ML-r2SCAN+U and HSE06 gives Ti2Tl6PbO9 in P1 an ionic part of the relative permittivity of 14.8. ML-r²SCAN predicts that Ca3RhO6 in R-3 has an ionic part of the relative permittivity of 8.6. ML-r2SCAN and r2SCAN+rVV10 gives Li4Y3ScS8 in R-3m an ionic part of the relative permittivity of 14.5. ML-r2SCAN and PBEsol+U predicts that Al2Ga2NiGeSe8 in P2_1/m has an ionic part of the relative permittivity of 4.54. ML-r2SCAN+U and HSE06 gives Ni2MnF6 in P-31m an ionic part of the relative permittivity of 3.66. ML-r²SCAN predicts that HgLa2(P2O7)2 in P-1 has an ionic part of the relative permittivity of 7.4. ML-r²SCAN gives MnP4 (manganese tetraphosphide) in Cc an ionic part of the relative permittivity of 4.7. ML-r²SCAN gives Be2SiO2NF in R3m an ionic part of the relative permittivity of 3.16. ML-r2SCAN+U and HSE06 predicts that CaCu2O4 in Pbcm has an ionic part of the relative permittivity of 3.85. ML-r2SCAN+rVV10 and PBEsol+U predicts that CuMnInSe3 in Cm has an ionic part of the relative permittivity of 2.64. ML-r²SCAN gives Li2RbSb in F-43m an ionic part of the relative permittivity of 5.8. ML-r²SCAN gives FrK9Mg7Cu3As9 in R3 an ionic part of the relative permittivity of 5.7. ML-r²SCAN predicts that Li2YIn3SbS8 in P-1 has an ionic part of the relative permittivity of 18.9. ML-r²SCAN predicts that Ba5Bi2O10 in Cc has an ionic part of the relative permittivity of 16.0. ML-r2SCAN+U and HSE06 gives Ca3Pr6Cu2B4O20 in I4/mmm an ionic part of the relative permittivity of 13.6. ML-r2SCAN+U and HSE06 predicts that Sr6InCr(BO3)6 in R-3 has an ionic part of the relative permittivity of 6.4. ML-r²SCAN predicts that Zn3MgS4 in P-43m has an ionic part of the relative permittivity of 2.98. ML-r²SCAN gives Ba5Ti2O10 in Cc an ionic part of the relative permittivity of 18.6. ML-r²SCAN predicts that Sn(AsO4)F in Pnma has an ionic part of the relative permittivity of 4.15. ML-r²SCAN gives Rb2CaO2 in I-42d an ionic part of the relative permittivity of 7.9. ML-r2SCAN and r2SCAN+rVV10 gives InGeTe3 in R-3 an ionic part of the relative permittivity of 5.8. ML-r²SCAN predicts that Cd3BeS4 in I-42m has an ionic part of the relative permittivity of 3.62. ML-r²SCAN predicts that LiBeBO3 in P-1 has an ionic part of the relative permittivity of 3.25. ML-r²SCAN gives BaGa2GeS6 (BGGS) in P1 an ionic part of the relative permittivity of 7.8. ML-r2SCAN and r2SCAN+rVV10 predicts that C14H19BO4 in P21 has an ionic part of the relative permittivity of 0.86. ML-r2SCAN and r2SCAN+rVV10 gives LaAgSSe in P2_1/c an ionic part of the relative permittivity of 10.2. ML-r2SCAN and r2SCAN+rVV10 gives BaCaZnP2 in Cmc2_1 an ionic part of the relative permittivity of 8.8. ML-r2SCAN+U and HSE06 gives SrKScF6 in P-31c an ionic part of the relative permittivity of 4.26. ML-r2SCAN and r2SCAN+rVV10 gives BiSc3Se6 in Cm an ionic part of the relative permittivity of 19.4. ML-r2SCAN and r2SCAN+rVV10 gives GaSb3Se6 in R3m an ionic part of the relative permittivity of 60. ML-r²SCAN gives KLaMo2O8 in C2/m an ionic part of the relative permittivity of 7.4. ML-r²SCAN predicts that SrSnGeO5 in C2/c has an ionic part of the relative permittivity of 8.2.